Estimates for ideal, clean interfaces

With estimated r²SCAN+rVV10, we obtain for RhSi(110) grown on CdSnP2(110) (remark: this method failed a lab check: work of separation) an interfacial work of separation of 1.56 J/m². With estimated r²SCAN+rVV10, we obtain for Ag2BaSnS4(010) grown on LaOF(101) an interfacial work of separation of 0.53 J/m². Calculations on LaSn3(100) grown on Nb3Pt(100) with estimated r²SCAN+rVV10 yield an interfacial work of separation of 2.99 J/m². With estimated r²SCAN+rVV10, we obtain for SrSn(010) grown on KI(110) (remark: this method failed a lab check: work of separation) an interfacial work of separation of 0.31 J/m². Calculations on PdCoO2(0001) grown on AgInSe2(101) with estimated r²SCAN+rVV10 (remark: this method failed a lab check: work of separation) yield an interfacial work of separation of 2.51 J/m². Calculations on LaH2(111) grown on MoP2(111) with estimated r²SCAN+rVV10 yield an interfacial work of separation of 2.23 J/m². Calculations on Os(10-10) grown on TiH2(112) with estimated r²SCAN+rVV10 yield an interfacial work of separation of 3.74 J/m². With estimated r²SCAN+rVV10, we obtain for Sc5Ge3(10-10) grown on Ba2MgWO6(110) (remark: this method failed a lab check: work of separation) an interfacial work of separation of 2.13 J/m².